Note: every value here is a machine-learned estimate of the named method's result; none was calculated or measured. Some random noise has been added.

As for a pair of adjacent defects in zinc-blende ZnS comprising Br on the S sublattice and the Ag_i defect (remark: all defects neutral), the binding energy with surrogate HSE06 comes out at 0.39 eV.
[surrogate HSE06] The binding energy (neutral pair relative to its separate neutral parts, positive if bound) for a pair of adjacent defects in AlAs (F-43m) comprising substitutional Sc on the Al site and an interstitial W atom is 0.66 eV.
Q: What is the surrogate r2SCAN segregation energy per atom (most stable interface position minus a position inside the semiconductor) for the Ag/Ge(111) heterointerface hosting substitutional Al (remark: an idealized interface)? A: 0.2 eV.
According to surrogate r2SCAN+rVV10, the relaxed work of adhesion for a layer of Sn(100) on a substrate of MnP-type PtSi(210) with a sheet density of 2.8e14 C atoms per cm² sandwiched between them (remark: this method has passed no lab check, and failed one on pairs that react) equals 1.9 J/m².
Method: surrogate r2SCAN; property: segregation energy (minimum dopant energy over interface sites minus its energy within the semiconductor); structure: Sn substituting for Ge at the buried interface of Sb-covered Ge(001) (remark: an idealized interface); value: -0.5 eV.
In surrogate r2SCAN, the segregation energy (best interface site versus semiconductor bulk, negative values favour pile-up) associated with an interstitial Ti atom at the interface of Cr3Ga on Si(001) (remark: an idealized interface) is -2.5 eV.
The surrogate r2SCAN result for the relaxed work of adhesion of Cr(110) deposited over 0.17 ML of O on VN(110) (rock salt structure) (remark: not checked against measurements) is 3.35 J/m².
Surrogate HSE06 | the B-on-Sn substitution adjacent to the Pt_Sn substitutional defect in rutile SnO2 (remark: all defects neutral) | defect-defect binding energy | 0.4 eV
Checked the surrogate HSE06 sequential binding energy (energy with which the preformed neutral cluster holds one further neutral interstitial) for Si containing a single Cu interstitial attached to a vacancy whose nearest neighbours include three N and got 2.2 eV.
Property: interfacial dopant segregation energy; system: B substituting for Si located at the Si(001)/amorphous Al2Ti2O7 boundary (remark: an idealized interface; a learned potential made the glass); surrogate r2SCAN value: -0.4 eV.
